Surrogate-model predictions (not simulated directly).

Formula  Space group  Case  Functional  E$_{form}$ [eV]
AlAu$_{2}$Tb$_{2}$  P4/mbm, tetragonal  Vac$_{\mathrm{Au}}^{0}$ center, under gold-rich conditions  ML-r²SCAN  1.9
AlZnAg$_{4}$  Cmmm, orthorhombic  Vac$_{\mathrm{Al}}^{0}$ center, under aluminum-rich conditions  ML-r²SCAN  1.0
PaNaO$_{3}$  Pm$\bar{3}$m, cubic  Vac$_{\mathrm{Pa}}^{0}$ center, under protactinium-rich conditions  ML-r²SCAN  15.6
TiO$_{2}$  P2$_{1}$/c, monoclinic  Vac$_{\mathrm{Ti}}^{0}$ center, under titanium-rich conditions  ML-r²SCAN+U  13.1
In$_{2}$CuZr$_{6}$  P$\bar{6}$2m, hexagonal  Vac$_{\mathrm{Cu}}^{0}$ center, under copper-rich conditions  ML-r²SCAN  1.5
Dy4BeS2  Cmcm  neutral S vacancy, S-rich  ML-r²SCAN  5.0
FeGeVO$_{5}$  C2/c, monoclinic  Va$_{\mathrm{V}}^{0}$ center, under vanadium-rich conditions  ML-r²SCAN+U  6.2
SnRb$_{2}$Te$_{2}$S  P4/nbm, tetragonal  Vac$_{\mathrm{S}}^{0}$ center, under sulfur-rich conditions  ML-r²SCAN+rVV10  1.8